Properties predicted by machine learning for materials that may not exist (not calculations).

With ML-r2SCAN+rVV10, we obtain for non-crystalline Se-Ba (16 at.% Ba, balance Se) (remark: a learned potential made the glass) a tensile modulus of 16.9 GPa.
With ML-r2SCAN+rVV10, we obtain for non-crystalline Zr-Hf-Mg-Ta-O (cation ratio Zr:Hf:Mg:Ta = 53:18:17:12) (remark: a learned potential made the glass) a tensile modulus of 134 GPa.
With ML-DFT-r2SCAN, we obtain for a-Fe-B-Co (18 at.% B and 9 at.% Co, balance Fe) (remark: a learned potential made the glass; the modulus is about 15% above a fully relaxed glass's) a tensile modulus of 172 GPa.
With ML-r2SCAN+rVV10, we obtain for non-crystalline Ba17.4Ta13.1Si9.1O44.7N15.7 (remark: a learned potential made the glass) a tensile modulus of 62 GPa.